ML estimates for known or invented materials (not calculations).

formula; space group; case; theory; remark; result
Ir2Ge3S3; R-3; neutral vacant Ir site, Ir-rich limit; ML-r²SCAN; -; formation energy 3.85 eV
cubic TiN(100)/InSe(0001) [P6_3/mmc] interface; -; -; ML-r²SCAN+rVV10; this method failed a lab check; separation work 0.53 J m-2
monolayer BiOCl on Pb(110); -; -; ML-r²SCAN+rVV10; -; unrelaxed interfacial cleavage energy 0.28 J m-2
VNiRu3; C2/c; -; ML-r²SCAN; -; plasma frequency ωp 3.61 eV
AgSbSe3; C2/m; (201) facet; ML-r²SCAN; -; workfunction 5.24 eV
Cs4V2CdAg2S9; Pc; at 300 K; ML-r²SCAN+rVV10; -; κ_lat without phonon-isotope scattering 0.297 W m⁻¹ K⁻¹
CaTeO4; I4_1/a; vacant O site; ML-DD-RSH-CAM; further charges may be stable; (+/0) charge transition level above the VBM 2.75 eV
Y6ZnAs; P-6m2; (10-10) facet; ML-r²SCAN; -; surface energy γ 0.92 J m-2
FeCoSn; P2_1/m; -; ML-r²SCAN; -; plasma frequency ωp 4.32 eV
K2NaCoCl6; Immm; Na_i diffusion, ion charge: 1, path: the easiest; ML-r²SCAN+U+rVV10 on a learned potential's paths; -; migration energy ΔEm 0.36 eV
CsAg2Te3; P2_1/m; -; ML-r²SCAN+rVV10; -; plasma frequency ωp 2.38 eV
bilayer of NbMoS4; -; -; ML-r²SCAN+rVV10; this method failed a lab check; interfacial work of separation 0.379 J m-2
tetragonal Cu2WS4(001)/hexagonal ZnO(11-20) interface; -; -; ML-r²SCAN+rVV10; this method failed a lab check; separation work 0.46 J m-2
1L-BiOCl on a NbN(100) electrode; -; -; ML-r²SCAN+rVV10 with HSE06 band edges; this method failed a lab check; barrier height ΦBn -0.64 eV
La2MnPt7P3; I-4m2; -; ML-r²SCAN; -; plasma frequency ωp 2.65 eV
a-P0.53O0.47; -; -; ML-r²SCAN; a learned potential made the glass; density 2.58 g/cm^3
Au(001) bonded to SrMoO4(112); -; -; ML-r²SCAN+rVV10 with HSE06 band edges; -; barrier height ΦBn 1.73 eV
PtSc2O4; I4/mmm; (109) facet; ML-r²SCAN; -; workfunction 5.13 eV
Ag2CdSiS4; I-4; -; ML-r²SCAN+rVV10; -; ΔHf -0.56 eV per atom
CaNb6O16; Cm; -; ML-HSE; -; predicted VBM–CBM gap 3.61 eV
crystalline W3YC4 on amorphous HfO2 with 4.5 O/nm² between them; -; -; ML-r²SCAN; a learned potential made the glass; work of separation with slabs frozen at the interface geometry 3.16 J m-2
Al(111) bonded to BaO-terminated BaSnO3(001); -; -; ML-r²SCAN+rVV10 with HSE06 band edges; -; barrier height ΦBn -0.69 eV
amorphous La0.9B0.1O1.5 on Si; -; -; ML-r²SCAN with hybrid band edges; "a learned potential made the glass; this method failed a lab check"; CBO (La0.9B0.1O1.5 minus Si) 1.95 eV
N8H8Sb2F4; P2_1/c; -; ML-r²SCAN+rVV10; -; conduction-band effective mass 1.69 m_e